Surrogate-model predictions

Crystal	Theory	Remark	Work of separation per unit area [J/m^2]
CdCN2(01-12) on top of rhombohedral GeTe(11-20)	ML-r2SCAN+rVV10	-	0.4
Fm-3m LaS(100) on F-43m SiC(100)	ML-r2SCAN+rVV10	this method failed a lab check: work of separation	3.4
LaCuOSe(102) on top of TiPtGe(110)	ML-r2SCAN+rVV10	-	1.8
hexagonal Co(10-11) on top of PdCoO2(0001)	ML-r2SCAN+rVV10	-	4.7
P63/mmc TiSe(10-10) on Pm-3n Nb3Sn(110)	ML-r2SCAN+rVV10	-	2.8
W2C(101) on top of V2O5(001)	ML-r2SCAN+rVV10	this method failed a lab check: work of separation	3.5
BaMoO3(110) on top of SrTiN2(001)	ML-r2SCAN+rVV10	this method failed a lab check: work of separation	0.8
Sc2C(01-11) on top of Nb3B4(001)	ML-r2SCAN+rVV10	-	4.2